Calculated results with some random noise added

Crystal	Symmetry	System	Functional	Remark	Result
hafnon, HfSiO4	-	Al on the Si sublattice in the first coordination shell of Si substituting for Hf	approximate HSE06	Al_Si–Si_Hf can rearrange into a lower defect	-2/-3 level, VBM-referenced 5.78 eV
HfO2	Pca21	C on O's site next to Y on Hf's site	approximate HSE06	-	transition level above valence band (-1/-2) 3.54 eV
AlAs	F-43m	diffusing He interstitials [0], zinc-blende	approximate HSE06	-	migration enthalpy (in all three dimensions) 0.74 eV
monoclinic ZrO2	-	complex of Nb in place of one Zr atom and an O vacancy	approximate HSE06	-	energy of the +2/+1 transition above the valence band top 3.59 eV
quartz (SiO2)	P3221	tin replacing a silicon atom paired with a missing oxygen atom	approximate HSE06	the host may rearrange around Sn_Si–v_O(-2)	pair binding energy (Sn_Si(-1) + v_O(-1) → Sn_Si–v_O(-2)) 2.7 eV
litharge-type SnO	-	empty O lattice site as a nearest neighbour of N at a site normally held by O	approximate HSE06	-	equilibrium binding energy at the valence band's top 0.82 eV
4H-SiC	-	B on the Si sublattice as a nearest neighbour of O substituting for C	approximate HSE06	-	binding energy (positive if they attract) (B_Si(-1) + O_C(+1) → B_Si–O_C(0)) 1.6 eV
bixbyite In2O3	-	Mo on In's site next to Sn on In's site	approximate HSE06	-	fixed-charge binding energy (q = +2) -0.29 eV